Surrogate-model predictions

{"formula": "DyH2(111) [Fm-3m]/IrO2(100) [P42/mnm] interface", "xc": "estimated r2SCAN+rVV10", "work of separation (WoS) [J/m^2]": 4.41}
{"formula": "Ni2Ge(001) [Pnma]/Fe3Al2Si4(010) [Cmcm] interface", "xc": "estimated r2SCAN+rVV10", "work of separation (WoS) [J/m^2]": 4.51}
{"formula": "Fm-3m Co(100) on Pm-3m ZrRu(100)", "xc": "estimated r2SCAN+rVV10", "work of separation (WoS) [J/m^2]": 4.26}
{"formula": "Ba2ZnBi2(010) [Ibam]/Cs2SnCl6(110) [Fm-3m] interface", "xc": "estimated r2SCAN+rVV10", "work of separation (WoS) [J/m^2]": 0.66}